Estimated by a model fitted to DFT

Fm-3m Au(100) on Fm-3m VH2(110) by ML-estimated r2SCAN+rVV10 → work of separation 2.37 J/m²
P63/mmc Tb(0001) on F-43m GaN(111)A by ML-estimated r2SCAN+rVV10 (remark: this method failed a lab check: work of separation) → work of separation 3.95 J/m²
rhombohedral AgInO2(01-12)/monoclinic ZrO2(11-1) by ML-estimated r2SCAN+rVV10 → work of separation 1.52 J/m²
tetragonal Y2BiO2(103)/tetragonal Ta2B(101) by ML-estimated r2SCAN+rVV10 → work of separation 2.39 J/m²
P4/mbm Hf3Si2(100) on F-43m BeS(110) by ML-estimated r2SCAN+rVV10 (remark: this method failed a lab check: work of separation) → work of separation 1.29 J/m²
P-3m1 Ta2C(0001) on P-3m1 PdTe2(0001) by ML-estimated r2SCAN+rVV10 → work of separation 2.69 J/m²
I-42m Cu2HgSiTe4(110) on R3m GeTe(11-20) by ML-estimated r2SCAN+rVV10 → work of separation 0.61 J/m²
cubic YH2(111)/rock-salt TbTe(100) by ML-estimated r2SCAN+rVV10 → work of separation 0.96 J/m²
cubic YZn(100)/tetragonal Cu2ZnSnSe4(100) by ML-estimated r2SCAN+rVV10 (remark: this method failed a lab check: work of separation) → work of separation 3.05 J/m²
Immm V3B4(001) on Pa-3 PtAs2(100) by ML-estimated r2SCAN+rVV10 (remark: this method failed a lab check: work of separation) → work of separation 3.28 J/m²
monoclinic Nb2Se3(10-1)/cubic BAs(110) by ML-estimated r2SCAN+rVV10 (remark: this method failed a lab check: work of separation) → work of separation 0.71 J/m²
hcp Er(0001)/cubic ZrMo2(110) by ML-estimated r2SCAN+rVV10 → work of separation 3.49 J/m²
hexagonal Tm(10-10)/orthorhombic Si2N2O(110) by ML-estimated r2SCAN+rVV10 (remark: this method failed a lab check: work of separation) → work of separation 3.26 J/m²
trigonal Ta2C(10-10)/rock-salt InTe(111) by ML-estimated r2SCAN+rVV10 → work of separation 2.5 J/m²
delafossite PtCoO2(0001)/tetragonal YB4(001) by ML-estimated r2SCAN+rVV10 → work of separation 4.85 J/m²
interface between Pb(001) and SrMoO4(001) (scheelite type) by ML-estimated r2SCAN+rVV10 (remark: this method failed a lab check: a work of adhesion's change between two substrates) → work of separation 0.32 J/m²
cubic Ca(111)/cubic RhSi(111) by ML-estimated r2SCAN+rVV10 → work of separation 3.15 J/m²
hexagonal Ta2AlC(0001)/4H SiC(0001)A by ML-estimated r2SCAN+rVV10 (remark: this method failed a lab check: work of separation) → work of separation 5.38 J/m²
Pm-3m NbO(100) on P42/mnm CrO2(100) by ML-estimated r2SCAN+rVV10 → work of separation 3.54 J/m²
monoclinic XeF4(10-2)/cubic CdS(110) by ML-estimated r2SCAN+rVV10 → work of separation 0.57 J/m²
L12 ScRh3(110)/β-Mn-type Mo3Al2C(110) by ML-estimated r2SCAN+rVV10 → work of separation 4.99 J/m²
P-3m1 Sc2C(0001) on P6/mmm AlB2(0001) by ML-estimated r2SCAN+rVV10 → work of separation 4.25 J/m²
orthorhombic Ni2Ge(001)/tetragonal CuGaS2(110) by ML-estimated r2SCAN+rVV10 (remark: this method failed a lab check: work of separation) → work of separation 2.13 J/m²
tetragonal TaP(101)/cubic MgAg(110) by ML-estimated r2SCAN+rVV10 → work of separation 2.05 J/m²